| crystal | symmetry | theory | (e31,f²/ε)_max [GPa] |
|---|---|---|---|
| RaSbAsO6 | P312 | ML-DFT (r2SCAN) | 1.15 |
| Ni2NO7Pa | Cm | ML-r2SCAN+U and HSE06 | 2.88 |
| CdCs2P2S6Cl2 | Cm | ML-DFT (r2SCAN) | 0.45 |
| Al2SeS2 | I41md | ML-DFT (r2SCAN) | 0.43 |
| Mg2ScSbO6 | R3 | ML-DFT (r2SCAN) | 1.49 |
| Ti2CuCdO6 | P42mc | ML-r2SCAN+U and HSE06 | 4.88 |
| Li4Be3Ta3O12Br | P-43n | ML-DFT (r2SCAN) | 0.92 |
| Sm3Sb5O12 | I-43m | ML-DFT (r2SCAN) | 0.54 |
| BiAlNi2Hf2 | I-42d | ML-DFT (r2SCAN) | 0.11 |
| Al3Ga2Ge10P5 | C2 | ML-DFT (r2SCAN) | 0.22 |
| CrBeTb3S7 | P63 | ML-r2SCAN and HSE06 | 1.22 |
| Be3SeS2 | Cc | ML-DFT (r2SCAN) | 0.67 |
| Rb6V2O9 | P21 | ML-DFT (r2SCAN) | 1.12 |
| PtSrSO6 | P312 | ML-DFT (r2SCAN) | 1.89 |
| NbNa3O4 | Pmn21 | ML-DFT (r2SCAN) | 19.87 |
| Li2BaSnS4 | I-42m | ML-DFT (r2SCAN) | 1.63 |